Surrogate-model predictions

1. cubic Sc2O3 [Ia-3], nearest-neighbour pair of the Ag_Sc substitutional defect and the C-on-Sc substitution: ML-predicted HSE06 (remark: shallow levels aren't counted) charge transition level (+2/+1) below the conduction band minimum 5.25 eV
2. theta-Al2O3 [C2/m], Ga_Al-Se_O complex: ML-estimated HSE06 (remark: shallow levels aren't counted) energy of the +2/+1 transition below the conduction band bottom 5.62 eV
3. wurtzite GaN, Na on the Ga sublattice adjacent to the Y-on-Ga substitution: ML-HSE06 (remark: shallow levels aren't counted) transition level below conduction band (-1/-2) 2.05 eV
4. rutile SnO2 [P42/mnm], nearest-neighbor pair of a Zn_Sn substitution and substitutional P on the Sn sublattice: estimated HSE06 (remark: shallow levels aren't counted) +2/+1 level below the conduction band minimum 2.66 eV
5. wurtzite AlN, complex of carbon in place of one nitrogen atom and a potassium atom occupying an aluminum site: ML-predicted HSE06 (remark: shallow levels aren't counted) energy of the +2/+1 transition below the conduction band bottom 3.92 eV
6. fluorite CaF2, Al substituting for Ca paired with an extra, interstitial Co atom: ML-HSE06 (remark: shallow levels aren't counted) transition level below conduction band (+4/+3) 8.28 eV
7. anatase TiO2, Li_Ti-Mg_Ti pair: estimated HSE06 (remark: shallow levels aren't counted) E_C − ε(-3/-5) 1.8 eV
8. bulk 2H-MoS2, Al_Mo-Ta_Mo complex: ML-predicted HSE06 (remark: shallow levels aren't counted) -2/-3 transition level relative to the CBM (downward) 0.5 eV
9. alpha-quartz GeO2, complex of As on the O site and a Sn atom occupying a Ge site: ML-HSE06 (remark: shallow levels aren't counted) +1/0 level below the conduction band minimum 2.97 eV
10. monoclinic ZrO2, Cu on the Zr sublattice adjacent to Li occupying one Zr site: surrogate HSE06 (remark: shallow levels aren't counted) transition level below conduction band (-1/-2) 3.98 eV
11. bixbyite In2O3, Cl_i interstitial paired with a manganese interstitial: ML-predicted HSE06 (remark: shallow levels aren't counted) transition level below conduction band (+4/+3) 1.69 eV
12. zinc-blende SiGe, Ga on Ge's site next to interstitial Be, an ordered alloy: ML-estimated HSE06 (remark: shallow levels aren't counted) CBM-referenced depth of ε(+1/-1) 0.33 eV